Estimates for ideal, clean interfaces

| formula | functional | remark | result |
|---|---|---|---|
| orthorhombic SrHfO3(010) on a cubic NaBr(100) substrate | ML-predicted r2SCAN+rVV10 | - | work per unit area to separate the interface into two free surfaces 1 J m⁻² |
| orthorhombic Ag2BaSnS4(001) on a tetragonal Y2Ge2O7(001) substrate | ML-predicted r2SCAN+rVV10 | - | work per unit area to separate the interface into two free surfaces 0.7 J m⁻² |
| La(001)/MgO(110) (rock salt structure) interface | ML-predicted r2SCAN+rVV10 | this method failed a lab check: a work of adhesion's change between two substrates | reversible work per unit area to separate the interface into two free surfaces 1.9 J m⁻² |
| hexagonal InN(11-20) on a tetragonal Ca4P2O(101) substrate | ML-predicted r2SCAN+rVV10 | - | work per unit area to separate the interface into two free surfaces 1.6 J m⁻² |
| monoclinic Cu6Sn5(110) on an orthorhombic BaB2Se6(001) substrate | ML-predicted r2SCAN+rVV10 | this method failed a lab check: work of separation | work per unit area to separate the interface into two free surfaces 0.5 J m⁻² |
| Y(0001) on HfN(110) (rock salt structure) | ML-predicted r2SCAN+rVV10 | this method has passed no lab check, and failed one on pairs that react | reversible work per unit area to separate the interface into two free surfaces 3.6 J m⁻² |
| Pm-3m YMg(100) on Pm-3m LaMg(100) | ML-predicted r2SCAN+rVV10 | - | work per unit area to separate the interface into two free surfaces 2.2 J m⁻² |
| monoclinic HfZrO4(001) [ferroelectric hafnia (100)] on a rhombohedral BaGeF6(10-10) substrate | ML-predicted r2SCAN+rVV10 | - | work per unit area to separate the interface into two free surfaces 0.6 J m⁻² |
| tetragonal CoPt(100) on a trigonal Co2AlSi2(11-20) substrate | ML-predicted r2SCAN+rVV10 | - | work per unit area to separate the interface into two free surfaces 4 J m⁻² |
| cubic KMgH3(110) on an orthorhombic RuSb2(110) substrate | ML-predicted r2SCAN+rVV10 | - | work per unit area to separate the interface into two free surfaces 0.6 J m⁻² |
| Pm-3m YMg(111) on Pnma ZrPtGe(100) | ML-predicted r2SCAN+rVV10 | - | work per unit area to separate the interface into two free surfaces 3 J m⁻² |
| Fd-3m NdMg2(110) on R-3m NiCl2(0001) | ML-predicted r2SCAN+rVV10 | this method failed a lab check: work of separation | work per unit area to separate the interface into two free surfaces 0.9 J m⁻² |
| cubic Fe3Al(100) on a cubic CoSi(100) substrate | ML-predicted r2SCAN+rVV10 | - | work per unit area to separate the interface into two free surfaces 4.1 J m⁻² |
| rhombohedral SrCN2(01-12) on a tetragonal SrTiN2(001) substrate | ML-predicted r2SCAN+rVV10 | - | work per unit area to separate the interface into two free surfaces 0.6 J m⁻² |
| cubic Na(110) on a trigonal SrGeTeO6(11-20) substrate | ML-predicted r2SCAN+rVV10 | this method failed a lab check: work of separation | work per unit area to separate the interface into two free surfaces 2.3 J m⁻² |
| cubic Ir(100) on an orthorhombic Pd2B(101) substrate | ML-predicted r2SCAN+rVV10 | - | work per unit area to separate the interface into two free surfaces 4.6 J m⁻² |
| cubic YRh2(100) on a tetragonal MnGa(001) substrate | ML-predicted r2SCAN+rVV10 | - | work per unit area to separate the interface into two free surfaces 3.8 J m⁻² |
| Cmcm ScSi(001) on I4/mmm NbGa3(001) | ML-predicted r2SCAN+rVV10 | - | work per unit area to separate the interface into two free surfaces 2.5 J m⁻² |
| Pmmn RuB2(110) on Fm-3m Au(110) | ML-predicted r2SCAN+rVV10 | - | work per unit area to separate the interface into two free surfaces 2.7 J m⁻² |
| rhombohedral HgIn(10-14) on a hexagonal Co(10-10) substrate | ML-predicted r2SCAN+rVV10 | - | work per unit area to separate the interface into two free surfaces 2.3 J m⁻² |
| orthorhombic Cu2HgSiS4(010) on a trigonal MgI2(01-11) substrate | ML-predicted r2SCAN+rVV10 | - | work per unit area to separate the interface into two free surfaces 0.3 J m⁻² |
| Pnma Cr3C2(001) on Fm-3m ScSe(100) | ML-predicted r2SCAN+rVV10 | - | work per unit area to separate the interface into two free surfaces 2.3 J m⁻² |
| tetragonal Gd2BiO2(101) on a W(110) (Im-3m) substrate | ML-predicted r2SCAN+rVV10 | - | work per unit area to separate the interface into two free surfaces 2.4 J m⁻² |
| Na(110) on Mo2C(111) (ζ-Fe2N structure) | ML-predicted r2SCAN+rVV10 | this method has passed no lab check, and failed one on pairs that react | reversible work per unit area to separate the interface into two free surfaces 1.4 J m⁻² |